# Properties predicted by machine learning for materials that may not exist (not simulated directly)

We ran ML-r2SCAN+rVV10 on (B2O3)0.368(Al2O3)0.232(TiO2)0.24(SiO2)0.16 glass (remark: a learned potential made the glass) and found that its formation energy is -2.87 eV/atom.
We ran ML-r2SCAN+rVV10 on Si0.57Zr0.25B0.18O0.764N0.764 glass (remark: a learned potential made the glass) and found that its formation energy is -2.05 eV/atom.
When amorphous Sb22Ge5Se73 is calculated with ML-r2SCAN+rVV10 (remark: a learned potential made the glass), the formation energy is -0.09 eV/atom.
We ran ML-DFT (r2SCAN) on non-crystalline Fe58Hf9B33 (at.%) (remark: a learned potential made the glass) and found that its formation energy is -0.09 eV/atom.